{"compound": "BaY4Si5O17", "space_group": "P21/m", "system": "Ca incorporated on the Ba sublattice (Ca_Ba)", "method": "ML-r2SCAN with HSE06 band edges", "remark": "further charges may be stable", "E(-/0) - E_VBM [eV]": 6.3}
{"compound": "Be2Si2As3P", "space_group": "C2", "system": "O on P's site", "method": "ML-r2SCAN with HSE06 band edges", "remark": "further charges may be stable", "E(-/0) - E_VBM [eV]": 1.1}
{"compound": "Ga5Sb4P", "space_group": "I-4", "system": "interstitial P", "method": "ML-r2SCAN+rVV10 with HSE06 band edges", "remark": "further charges may be stable", "E(-/0) - E_VBM [eV]": 0.4}
{"compound": "MgCd2Se2S", "space_group": "Cmc21", "system": "As incorporated on the S sublattice (As_S)", "method": "ML-r2SCAN+rVV10 with HSE06 band edges", "remark": "further charges may be stable", "E(-/0) - E_VBM [eV]": 1.2}
{"compound": "Y2Mo3O12", "space_group": "Pba2", "system": "Mg incorporated on the Y sublattice (Mg_Y)", "method": "ML-r2SCAN with HSE06 band edges", "remark": "further charges may be stable", "E(-/0) - E_VBM [eV]": 1.4}
{"compound": "In6Se7", "space_group": "P21/m", "system": "F on Se's site", "method": "ML-HSE06", "remark": "further charges may be stable", "E(-/0) - E_VBM [eV]": 0.4}
{"compound": "Sr2NbN3", "space_group": "C2/c", "system": "Li on Sr's site", "method": "ML-r2SCAN with HSE06 band edges", "remark": "further charges may be stable", "E(-/0) - E_VBM [eV]": 0.5}
{"compound": "Li8N2Te", "space_group": "I41md", "system": "F incorporated on the Te sublattice (F_Te)", "method": "ML-DD-RSH-CAM", "remark": "further charges may be stable", "E(-/0) - E_VBM [eV]": 2.8}
{"compound": "C", "space_group": "Fd-3m", "system": "interstitial H", "method": "ML-HSE06", "remark": "further charges may be stable", "E(-/0) - E_VBM [eV]": 3.5}
{"compound": "PbSnTe2", "space_group": "R3m", "system": "N on Te's site", "method": "ML-r2SCAN+rVV10 with HSE06 band edges", "remark": "further charges may be stable", "E(-/0) - E_VBM [eV]": 0.0}
{"compound": "ZnGaSnSb3", "space_group": "C2221", "system": "B incorporated on the Sb sublattice (B_Sb)", "method": "ML-HSE06", "remark": "further charges may be stable", "E(-/0) - E_VBM [eV]": 0.0}
{"compound": "Sb2(SeO3)3", "space_group": "P21/c", "system": "C incorporated on the O sublattice (C_O)", "method": "ML-HSE06", "remark": "further charges may be stable", "E(-/0) - E_VBM [eV]": 2.6}
{"compound": "ordered Ga1.5Al0.5O3", "space_group": "P-1", "system": "P incorporated on the O sublattice (P_O)", "method": "ML-r2SCAN with HSE06 band edges", "remark": "further charges may be stable", "E(-/0) - E_VBM [eV]": 3.3}
{"compound": "A-type Dy2O3", "system": "Fe on Dy's site", "method": "ML-r2SCAN with HSE06 band edges", "remark": "further charges may be stable; 4f levels left out", "E(-/0) - E_VBM [eV]": 2.9}
{"compound": "ordered SnSe0.75S0.25", "space_group": "P-1", "system": "Ga incorporated on the Sn sublattice (Ga_Sn)", "method": "ML-DD-RSH-CAM", "remark": "further charges may be stable", "E(-/0) - E_VBM [eV]": 0.3}
{"compound": "Y4Hf3O12", "space_group": "P-1", "system": "Nb on Hf's site", "method": "ML-HSE06", "remark": "further charges may be stable", "E(-/0) - E_VBM [eV]": 4.8}